Estimates, from a fitted model

Columns: ML-estimated band gap [eV]; ML-estimated mean atomic volume [Å³]; ML-estimated bulk modulus [gigapascals]; ML-estimated Debye temperature [kelvin]
Zr0.99Ge0.01S2: 1.82 23 37 276
Ba2Bi3Rh3Se7: 0.44 26 49 187
CaV2.91P0.09O7: 2.08 13.0 47 431
Ba7B2.85Co0.15O9F5: 3.40 16.3 69 287
calcium tantalum vanadium oxide (CaTa2V2O11): 2.61 14.2 80 391
KZr3LaTl12S14: 1.69 27 27 159
Y3WCl3O6: 3.67 14.5 110 368
HoH2BrO2: 5.40 12.8 59 311
Ni2.97Zn0.03P2O8: 4.78 10.6 110 570
Al0.94Ga0.06SiSe: 1.90 23 36 292
Tl3SbO4: 2.50 19.7 23 144
Ba2Fe2IO9: 2.09 14.7 80 329
Rb2PdCl4I2: 1.57 31 15 140
aluminum magnesium gallium oxide (AlMg2GaO5): 6.02 10.1 170 670
La1.7Nd0.3Ga0.33SbS5: 1.80 24 55 262
Cu2SnO3F2: 2.77 11.8 100 395
CsZr1.1Te0.9O6: 3.73 16.4 90 360
F20Hg3I6O18Zr2: 3.34 15.5 27 201
PbSe0.9996I0.0004: 0.24 29 52 163
Pr3Zr2SiTe9As3: 0.46 28 51 220
Na1.8Li0.2GeCl6 (Fm-3m): 3.85 25 16 206
RbB3P2S10 (I4_1/a): 3.47 23 16 233
ZnCu0.86Ag1.14SnS4: 1.57 21 62 263
potassium sodium fluoride (K0.85Na0.15F): 10.32 18.0 34 342